ML estimates for possibly hypothetical materials (not simulated directly):

compound	symmetry	case	functional	remark	result
Hf4C2Bi	R-3m, rhombohedral	-	ML-r²SCAN+rVV10	-	shear modulus of elasticity 66 GPa
Be2PN3	Cmc2_1, orthorhombic	N–P exchange defect, charge: 0	ML-r²SCAN	-	formation energy of a close antisite pair 10.25 eV
W (110) on a scheelite-structured PbWO4 (001) substrate	-	-	ML-r²SCAN+rVV10 with HSE06 band edges	-	n-SBH 1.51 eV
GaMg6LiTe8	P-1, triclinic	-	ML-r²SCAN+rVV10	-	formation enthalpy -0.90 eV/atom
Mo2Mg3O12(010) slab	Pbcn, orthorhombic	-	ML-r²SCAN	-	surface energy γ 0.58 J/m^2
C26H34N4O6Hf2	P-1, triclinic	-	ML-r²SCAN+rVV10	-	valence-band hole effective mass 11.1 m_e
MoBeSi	Fdd2	-	ML-r²SCAN	-	plasma energy ħω_p 2.92 eV
Pd (001) on an Al2O3 (0001) (corundum type) substrate	-	-	ML-r²SCAN+rVV10	this method failed a lab check	work of separation 1.41 J/m^2